Estimated by a model fitted to DFT

Calculations on CuPd(110) on SrSnO3(001) (orthorhombic perovskite structure) with estimated r2SCAN+rVV10 (remark: this method failed a lab check: a work of adhesion's change between two substrates) yield a work of separation of 1.51 J/m².

With estimated r2SCAN+rVV10, we obtain for CuBS2(110) on top of trigonal La2O3(0001) a work of separation of 0.83 J/m².

Calculations on P63/mmc Ta4AlC3(0001) on R-3 La4Ti3O12(0001) with estimated r2SCAN+rVV10 (remark: this method failed a lab check: work of separation) yield a work of separation of 1.68 J/m².

With estimated r2SCAN+rVV10, we obtain for BaO2(001) on top of AlP(100) a work of separation of 1.3 J/m².

Calculations on P-6m2 WC(11-20) on P63/mmc AuSn(0001) with estimated r2SCAN+rVV10 yield a work of separation of 2.79 J/m².

Calculations on Pb2ZrTiO6(110) [perovskite (100)] on top of CrN(100) with estimated r2SCAN+rVV10 yield a work of separation of 2.87 J/m².

With estimated r2SCAN+rVV10, we obtain for P63/mmc Nb2GaC(0001) on Fd-3m PrPt2(110) a work of separation of 4.08 J/m².

With estimated r2SCAN+rVV10, we obtain for V5Si3(100) on top of MgF2(100) (remark: this method failed a lab check: work of separation) a work of separation of 0.96 J/m².

Calculations on R-3m HgIn(10-14) on Fm-3m Cs2PtCl6(111) with estimated r2SCAN+rVV10 (remark: this method failed a lab check: work of separation) yield a work of separation of 0.41 J/m².

Calculations on rock-salt NbN(100) on top of RuO2(110) with estimated r2SCAN+rVV10 yield a work of separation of 3.38 J/m².

Calculations on Fm-3m Pt(100) on P42/mnm IrO2(101) with estimated r2SCAN+rVV10 yield a work of separation of 2.71 J/m².

With estimated r2SCAN+rVV10, we obtain for the Ca(001)/β-silicon nitride-structured Si3N4(10−10) interface (remark: this method failed its lab check) a work of separation of 2.04 J/m².

With estimated r2SCAN+rVV10, we obtain for ScNi2(100) on top of Ta3Al2C(110) a work of separation of 4.31 J/m².

With estimated r2SCAN+rVV10, we obtain for Pnnm CuSe2(001) on R-3m RbTmS2(10-11) (remark: this method failed a lab check: work of separation) a work of separation of 0.62 J/m².

Calculations on MgO2H2(0001) on top of Sr3V2O8(0001) with estimated r2SCAN+rVV10 yield a work of separation of 0.97 J/m².

With estimated r2SCAN+rVV10, we obtain for Cmcm Pd3S(001) on C2/m AlNbO4(110) (remark: this method failed a lab check: work of separation) a work of separation of 1.12 J/m².

With estimated r2SCAN+rVV10, we obtain for TbMg(100) on top of Ta3AlC2(0001) a work of separation of 3.29 J/m².

With estimated r2SCAN+rVV10, we obtain for V8N(110) on top of ThSe2(101) (remark: this method failed a lab check: work of separation) a work of separation of 2.37 J/m².

With estimated r2SCAN+rVV10, we obtain for Hf2Si(211) on top of Zr3Te(110) a work of separation of 3.71 J/m².

Calculations on P21/m HfSe3(001) on I-42d CuGaS2(110) with estimated r2SCAN+rVV10 yield a work of separation of 0.39 J/m².

Calculations on CuSe2(010) on top of ZnSiN2(010) with estimated r2SCAN+rVV10 (remark: this method failed a lab check: work of separation) yield a work of separation of 0.91 J/m².

Calculations on Ni(111) on top of Zr2Ni(101) with estimated r2SCAN+rVV10 yield a work of separation of 4.25 J/m².

Calculations on Pm-3m NbRh3(110) on Fd-3m LaRh2(111) with estimated r2SCAN+rVV10 yield a work of separation of 3.3 J/m².

With estimated r2SCAN+rVV10, we obtain for TiAl(001) on top of Mg2PN3(100) (remark: this method failed a lab check: work of separation) a work of separation of 2.04 J/m².